ML-r²SCAN+rVV10 gives Im-3m Ir3Ge7(100) on F-43m CdS(110) (remark: this method failed a lab check) a work of separation W_sep of 1.1 J/m².

ML-r²SCAN gives the (10-17) surface of Ca2BiNbO6 (R3) a surface energy σ of 0.9 J/m².

ML-r²SCAN gives the InP(001)/Cu2Sb interface a specific interface energy γi of 0.5 J/m².

ML-r²SCAN predicts that Er2CTe (R-3m) has a plasma frequency of 1.5 eV.

ML-r²SCAN gives a dilute Ge impurity in A15 Ta a solution energy referenced to the solute's elemental chemical potential of -0.8 eV.

ML-r²SCAN gives amorphous Se51Ga28In15Mg6 oxide (remark: a learned potential made the glass) a static k value of 9.

ML-r²SCAN gives the (21-31) surface of Ba2MnAl3 (R-3m) a WF of 2.4 eV.

ML-r²SCAN+rVV10 predicts that monoclinic As2Se3(010) with a trigonal MgCl2(0001) overlayer (remark: this method failed a lab check) has a work of separation W_sep of 0.2 J/m².